Estimates for ideal, clean interfaces

Ir(111) coating on NiSi(210) | surrogate r2SCAN+rVV10 (remark: this method has passed no lab check, and failed one on pairs that react) | ideal work of separation (W_sep) 4.1 J/m²
Pm-3m PrHg(110) deposited on P6/mmm BaAg5(11-21) | surrogate r2SCAN+rVV10 | separation work 1.61 J/m²
I4/mmm Cs2HgO2(001) deposited on Fm-3m BaO(100) | surrogate r2SCAN+rVV10 | separation work 0.25 J/m²
Fm-3m Co2FeAl(111) deposited on C2/m NbSb2(001) | surrogate r2SCAN+rVV10 | separation work 4.01 J/m²
I4/mcm Cr5B3(101) deposited on Im-3m Li(110) | surrogate r2SCAN+rVV10 | separation work 2.75 J/m²
Pm-3m ScPt3(110) deposited on P21/c MoO2(10-1) | surrogate r2SCAN+rVV10 | separation work 1.97 J/m²
Pm-3m NdHg(100) deposited on P63/mmc BN(0001) | surrogate r2SCAN+rVV10 (remark: this method failed a lab check: work of separation) | separation work 0.34 J/m²
Pnnm RuP2(001) on P-1 In4Sn3O12(001) | surrogate r2SCAN+rVV10 | separation work 1.92 J/m²